# Approximate values from a learned model for materials that may not exist (not calculations)

glassy Se-Si-Ge (24 at.% Si and 23 at.% Ge, balance Se) was studied in ML-r2SCAN with HSE06's shift (remark: a learned potential made the glass; this method failed a lab check), where its predicted Tauc gap equals 1.43 eV.
The (411) surface of Mg4FeBi2 (I4/mcm) was studied in ML-r2SCAN+rVV10, where its work function Φ equals 3.92 eV.
glassy Si17.9Al13.9B7.9O44N16.3 was studied in ML-r2SCAN+rVV10 (remark: a learned potential made the glass), where its formation energy E_f equals -2.38 eV per atom.
glassy Si-La-O (cation ratio Si:La = 53:47) was studied in ML-r2SCAN with HSE06's shift (remark: a learned potential made the glass; this method failed a lab check), where its predicted Tauc gap equals 6.30 eV.